Cl_O in Ga1 O6 Y3 (P-1, no. 2) (in the growth that favours it most) was studied in ML-r2SCAN with HSE06 band edges (remark: further charges may be stable), where its formation energy with Fermi level at valence band top (charge 0) equals 3.20 eV.

O_P in Ga4 Hg1 P4 Se1 (R3m, no. 160) (in the growth that favours it most) was studied in ML-r2SCAN with HSE06 band edges (remark: further charges may be stable), where its formation energy with Fermi level at valence band top (charge 0) equals 2.62 eV.

Ca_La in Ca2 La1 O6 Sb1 (R-3, no. 148) (in the growth that favours it most) was studied in ML-r2SCAN with HSE06 band edges (remark: further charges may be stable), where its formation energy with Fermi level at valence band top (charge 0) equals 1.27 eV.

Within ML-r2SCAN with HSE06 band edges, O_i in Ca12As6H8C7O32 (R3, no. 146) (in the growth that favours it most) (remark: further charges may be stable) is found to have a formation energy with Fermi level at valence band top (charge 0) of 1.95 eV.

Within ML-r2SCAN with HSE06 band edges, O on P's site in InAlP2 (I-42d) (in the growth that favours it most) (remark: further charges may be stable) is found to have a formation energy with Fermi level at valence band top (charge 0) of 2.89 eV.

Within ML-r2SCAN with HSE06 band edges, Al_Zn in O5 Sn2 Zn1 (Cmcm, no. 63) (in the growth that favours it most) (remark: further charges may be stable) is found to have a formation energy with Fermi level at valence band top (charge 0) of 0.44 eV.

Sn vacancy in SnS (Pnma) (in the growth that favours it most) was studied in ML-r2SCAN+rVV10 with HSE06 band edges (remark: further charges may be stable), where its formation energy with Fermi level at valence band top (charge 0) equals 1.74 eV.

Te_Se in Au1 K1 Se1 (Cmcm, no. 63) (in the growth that favours it most) was studied in ML-r2SCAN+rVV10 with HSE06 band edges (remark: further charges may be stable), where its formation energy with Fermi level at valence band top (charge 0) equals 0.24 eV.